# Learned estimates of DFT results for real and hypothetical materials

Task: estimate the ML-r²SCAN result for ordered CeAl2.5Ga2.5(010) surface (No. 4).
Answer: electron work function 3.94 eV

Task: estimate the ML-HSE06+SOC result for the interface of CdSe0.1875Te0.8125 with Hg0.25Zn0.25Cd0.5Te on CdTe(001) (remark: this method failed a lab check).
Answer: VBO (CdSe0.1875Te0.8125 relative to Hg0.25Zn0.25Cd0.5Te) -0.22 eV